ML estimates for known or invented materials.

crystal & space group & functional & transverse sound speed [km/s] \\
\hline
TaMgZn$_{4}$ & Immm & ML-r2SCAN meta-GGA & 2.85 \\